Machine-learning estimates, not calculations

| Crystal | Symmetry | Case | Functional | Binding energy for E_F pinned at the valence band's top [eV] |
|---|---|---|---|---|
| 4H-SiC | P63mc | one Te atom in place of a host C atom adjacent to a single C vacancy | ML-predicted HSE06 | -0.47 |